Properties predicted by machine learning for real and hypothetical materials (not simulated directly).

Calculations on Mg on Ga's site in YGaO3 (P63cm) (in the growth that favours it most) with ML-r²SCAN with HSE06 band edges (remark: further charges may be stable) yield a formation energy with Fermi level in mid gap of 0.29 eV.